Estimates for ideal, clean interfaces

## Pm-3m ThTe(100) on P4/nmm WO3(001)
surrogate r²SCAN+rVV10 results
remark: this method failed a lab check: work of separation
work of separation per unit area: 3.9 J/m2

## cobalt (110) [Fm3̄m] grown on niobium nitride (101̄1) [P6̄m2]
surrogate r²SCAN+rVV10 results
work of separation per unit area: 3.8 J/m2

## strontium chloride (111) [Fm3̄m] grown on thorium(IV) nitride (0001) [R3̄m]
surrogate r²SCAN+rVV10 results
work of separation per unit area: 0.4 J/m2

## LaGa₂ (101̄1) [P6/mmm] grown on niobium iron antimonide (110) [F4̄3m]
surrogate r²SCAN+rVV10 results
remark: this method failed a lab check: work of separation
work of separation per unit area: 2.6 J/m2

## P6/mmm YB2(10-10) on P63/mcm Hf5Si3(0001)
surrogate r²SCAN+rVV10 results
work of separation per unit area: 5.4 J/m2

## MgAg (111) [Pm3̄m] grown on ZrRh₃ (111) [Pm3̄m]
surrogate r²SCAN+rVV10 results
work of separation per unit area: 2.9 J/m2

## Zr₅Si₃ (101̄1) [P6₃/mcm] grown on strontium fluoride (110) [Fm3̄m]
surrogate r²SCAN+rVV10 results
remark: this method failed a lab check: work of separation
work of separation per unit area: 0.9 J/m2

## rhodium (001) on aluminum nitride (101̄0) (wurtzite structure)
surrogate r²SCAN+rVV10 results
remark: this method failed its lab check
interface separation energy: 3.3 J/m2

## P213 RhSi(110) on Pnma SrNbO3(100)
surrogate r²SCAN+rVV10 results
work of separation per unit area: 2.3 J/m2

## BaAg₅ (0001) [P6/mmm] grown on gold (111) [Fm3̄m]
surrogate r²SCAN+rVV10 results
work of separation per unit area: 2.2 J/m2

## CoPt (101) [P4/mmm] grown on alumina (0001) [R3̄c]
surrogate r²SCAN+rVV10 results
remark: this method failed a lab check: work of separation
work of separation per unit area: 1.6 J/m2

## Fm-3m CsH(110) on F-43m ScPdSb(110)
surrogate r²SCAN+rVV10 results
work of separation per unit area: 1.3 J/m2

## Pm-3m TbMg(100) on Pm-3m CsPbCl3(110)
surrogate r²SCAN+rVV10 results
remark: this method failed a lab check: work of separation
work of separation per unit area: 2.1 J/m2

## I4/mcm Mo2B(211) on Fd-3m PrPt2(110)
surrogate r²SCAN+rVV10 results
work of separation per unit area: 3.7 J/m2

## AuZn (100) [Pm3̄m] grown on aluminum diboride (0001) [P6/mmm]
surrogate r²SCAN+rVV10 results
work of separation per unit area: 2.5 J/m2

## cadmium tin phosphide (101) [I4̄2d] grown on tellurium (101̄0) [P3₁21]
surrogate r²SCAN+rVV10 results
work of separation per unit area: 0.6 J/m2

## zirconium diboride (112̄0) [P6/mmm] grown on yttrium disilicide (001) [I4₁/amd]
surrogate r²SCAN+rVV10 results
work of separation per unit area: 2.7 J/m2

## PrPt₂ (110) [Fd3̄m] grown on praseodymium scandate (100) [Pnma]
surrogate r²SCAN+rVV10 results
remark: this method failed a lab check: work of separation
work of separation per unit area: 1.8 J/m2

## tellurium trioxide (011̄2) [R3̄c] grown on strontium carbonate (101) [Pnma]
surrogate r²SCAN+rVV10 results
work of separation per unit area: 1.2 J/m2

## I-42d MgGeP2(100) on Cmc21 Ge2ON2(100)
surrogate r²SCAN+rVV10 results
work of separation per unit area: 2.6 J/m2

## magnesium antimonide (0001) [P3̄m1] grown on alumina (011̄2) [R3̄c]
surrogate r²SCAN+rVV10 results
work of separation per unit area: 1.1 J/m2

## NbGa₃ (112) [I4/mmm] grown on molybdenum (110) [Im3̄m]
surrogate r²SCAN+rVV10 results
work of separation per unit area: 4.4 J/m2

## InGaAs₂ (100) [P4̄m2] [zincblende (110)] grown on NaInSe₂ (112̄0) [R3̄m]
surrogate r²SCAN+rVV10 results
work of separation per unit area: 0.9 J/m2

## magnesium diboride (101̄1) [P6/mmm] grown on erbium antimonide (100) [Fm3̄m]
surrogate r²SCAN+rVV10 results
work of separation per unit area: 1.4 J/m2